Machine-learning estimates, not calculations

- HfSiO4, +1 state of interstitial N atoms, zircon-type: estimated HSE06 long-range migration barrier 2.11 eV
- GaP [F-43m], As migration by the vacancy mechanism, zinc-blende, on P's site, paired with a vacancy of P, charge +1: ML-r2SCAN diffusion barrier 2.83 eV